formula, theory, remark, result
HfB₂(101̄1) on a CuInS₂(110) substrate, ML-r2SCAN+rVV10, this method failed a lab check, work of separation per unit area 1.69 J/m2
interface between Ir(001) and BeO(101̄0) (wurtzite structure), ML-r2SCAN+rVV10 with HSE06 band edges, -, electron Schottky barrier 5.86 eV